Rough figures, taken from calculations and perturbed at random

approximate HSE06 gives F on the O sublattice and one C atom in place of a host O atom on neighbouring sites in HfO2 (Pca21) an association energy for C_O(-2) + F_O(+1) → C_O–F_O(-1) of 0.08 eV.